Estimated by a model fitted to DFT

1. 3C-SiC, V_Si-Cl_i complex: ML-estimated HSE06 binding energy of the neutral pair 4.74 eV
2. HfZrO4 (Pc), titanium substituting for zirconium beside indium substituting for hafnium, an ordered alloy: ML-predicted HSE06 binding energy (positive if they attract) (Fermi level at mid-gap) 0.14 eV
3. cuprite Cu2O, Hf_Cu-H_i complex: ML-estimated HSE06 neutral complex dissociation energy 1.33 eV
4. diamond cubic Si, nearest-neighbor pair of a Na_i interstitial and substitutional S on the Si sublattice: ML-HSE06 fixed-charge binding energy (q = 0) 0.78 eV